Estimated by a model fitted to DFT

Crystal  Theory  W_sep [J m-2]
C2/m Al2O3(100) on R-3m BaGeF6(01-12)  surrogate r2SCAN+rVV10  0.6